Estimated by a model fitted to DFT

zinc-blende SiGe, In_Si-Cr_i pair, an ordered alloy; surrogate HSE06; energy gain upon In_Si(-1) + Cr_i(+1) → In_Si–Cr_i(0) 0.5 eV
silicon, Mn_i-Mn_i pair; ML-HSE06; stabilization energy of the pair in Mn_i(+1) + Mn_i(+1) → Mn_i–Mn_i(+2) 0.77 eV
orthorhombic Si2N2O, K interstitial immediately neighbouring one Te atom in place of a host O atom; ML-HSE06 (remark: shallow levels aren't counted); transition level below conduction band (+2/+1) 6.07 eV
zinc-blende ZnTe, vacancy-mediated Ta_Zn (V_Zn partner) in the -2 charge state; ML-predicted r2SCAN; hopping barrier for long-range diffusion 1.45 eV
CuAu-I ordered InGaAs2, Nb_Ga-Zn_Ga pair, an ordered alloy; estimated HSE06; energy lowering upon pairing, Nb_Ga(+2) + Zn_Ga(-1) → Nb_Ga–Zn_Ga(+1) 0.55 eV
HfZrO4 in Pc, complex of an Ag_Zr substitution and interstitial Zr, an ordered alloy; surrogate HSE06; energy lowering upon pairing, Ag_Zr(-3) + Zr_i(+2) → Ag_Zr–Zr_i(-1) 2.05 eV
rhombohedral LaAlO3, Ge_int^+4; ML-estimated r2SCAN; kinetic barrier to long-range diffusion 2.16 eV
zinc-blende CdTe, single Zn atom replacing Cd and Ta at a site normally held by Cd side by side; ML-predicted HSE06; energy lowering upon pairing, Ta_Cd(+1) + Zn_Cd(0) → Ta_Cd–Zn_Cd(+1) 0.05 eV